Output of a DFT surrogate (not first-principles results):

TiPt5Al (P4/mmm), (110) surface by ML-DFT-PBEsol -> surface energy 2.3 J m-2
Co₃Ra₄O₁₀ (20-1) (P2₁/c) by ML-DFT-r2SCAN -> surface energy 0.7 J m-2
In₂HgSe₄ (100) (Fd-3m) by ML-DFT-r2SCAN -> surface energy 0.3 J m-2
SiC₇ (100) (P-43m) by ML-DFT-r2SCAN -> surface energy 2.7 J m-2